# Approximate values from a learned model for known or invented materials

According to ML-r²SCAN+rVV10, a (0 0 1) slab of monoclinic Ti$_2$H$_4$O$_2$AsS in No. 7 has a surface formation energy of 0.23 J/m^2.